In place of calculations or measurements, all entries below give a machine-learned model's estimate of what the named method would yield. Some random noise has been added.

Applied to Co at an interstitial site next to Nb at an interstitial site (Coᵢ–Nbᵢ) in wurtzite AlN (P6₃mc), ML-predicted HSE gives the binding energy of the complex (neutral defects, isolated defects minus complex) as 2.3 eV.
Note that the ML-predicted HSE binding energy (positive if they attract) (between neutral defects) for Ru on B's site next to interstitial B in BN (F-43m) is 0.1 eV.
With ML-predicted r²SCAN, the segregation energy for Co at an interstitial site at the boundary between Si(110) and a film of Ru (remark: an idealized interface) is -3.18 eV.
For a system consisting of the a-Al<sub>2</sub>Hf<sub>2</sub>O<sub>7</sub>/Si(001) interface with one Ta atom in an interstitial position (remark: an idealized interface; a learned potential made the glass), the ML-predicted r²SCAN interfacial dopant segregation energy is -0.1 eV.
We report the ML-predicted HSE binding energy E_b (> 0 is attractive) for neutral pair from neutral constituents for a pair made of an interstitial manganese atom and sulfur substituting for oxygen in cuprite cuprous oxide as 0.3 eV.
According to ML-predicted r²SCAN, the best-site segregation energy (interface minus semiconductor interior) for Y<sub>3</sub>Si<sub>5</sub> on SiGe(001) with the Mn_i defect at the interface (remark: an idealized interface) equals -2.2 eV.
Q: What is the ML-predicted r2SCAN+rVV10 relaxed work of separation (impurity left on the energetically preferred surface) for Cu(001) bonded to TaSi<sub>2</sub>(0001) with 10.2 atoms/nm² of Cl in between (remark: this method has passed no lab check, and failed one on pairs that react)? A: 1.2 J/m^2.
If you need the bulk-to-interface segregation energy for the NiGe (MnP type)/Si(111) heterointerface hosting the N interstitial (remark: an idealized interface), ML-predicted r²SCAN gives about -1.5 eV.
Here the segregation energy (minimum dopant energy over interface sites minus its energy within the semiconductor) for the Zr/Ge(111) heterointerface hosting interstitial Ti (remark: an idealized interface) is given by ML-predicted r²SCAN as -2.7 eV.
Note that the ML-predicted r²SCAN segregation energy (final minus initial energy as the dopant leaves the semiconductor interior for the best interface site) for a single S atom replacing Si at the plane of contact between GdSi and Si(110) (remark: an idealized interface) is -4.1 eV.
ML-predicted r²SCAN segregation energy (best interface site versus semiconductor bulk, negative values favour pile-up) for C on a host lattice site at the interface of Ge(110) with an overlayer of Li (remark: an idealized interface): -0.8 eV.
